CsPbCl3(100) on top of orthorhombic CaSnO3(010) by ML-r²SCAN+rVV10 (remark: this method failed a lab check) => work of separation 1.22 J/m²
PaSi10AgO17 [P4_2/nbc], H interstitial by ML-DD-RSH-CAM (remark: further charges may be stable) => transition level above valence band (0/-1) 3.45 eV
LaMg3As3 [Pnnm], 300 K by ML-r²SCAN => isotopically pure lattice thermal conductivity 2.67 W/(m K)
B6O(0001) with a MoSe2(0001) overlayer by ML-r²SCAN+rVV10 with HSE06 band edges => valence offset (film less substrate) 2.14 eV
non-crystalline HfO2-La2O3-TiO2 (19.5 mol% TiO2 and 14.9 mol% La2O3, balance HfO2) by ML-r²SCAN+rVV10 (remark: a learned potential made the glass) => Young's modulus 119 GPa
amorphous Sn55Ni24Ge21 oxide by ML-r²SCAN (remark: a learned potential made the glass) => static dielectric constant 13.2
Sr3GeO [Pnma], Se on O's site by ML-r²SCAN+rVV10 with HSE06 band edges (remark: further charges may be stable) => transition level above valence band (0/-1) 0.89 eV
C4H6O4 [P2_1/c], C monovacancy by ML-HSE (remark: further charges may be stable) => transition level above valence band (0/-1) 4.42 eV